| formula | space group | case | theory | remark | result |
|---|---|---|---|---|---|
| orthorhombic Pt₆Cu₄RuCoY₃ (0 3 1) surface | Cccm | - | ML-r2SCAN | - | energy of carbon adsorption with the regularized-restored SCAN (r²SCAN) functional 1.98 eV |
| amorphous ZrBaOxNy (Zr:Ba = 92:8, O:N = 19:81) | - | - | ML-r2SCAN+rVV10 | a learned potential made the glass | energy of formation from the elements -2.08 eV/atom |
| K4(O2)6I | Im-3 | - | ML-HSE06 | - | estimated band-gap energy 1.28 eV |
| monoclinic Sn₂Ge₄Te₃S₃ (0 1 0) surface | Cc | from the bulk band edges | ML-r2SCAN+rVV10 | - | E_vac − E_VBM 4.69 eV |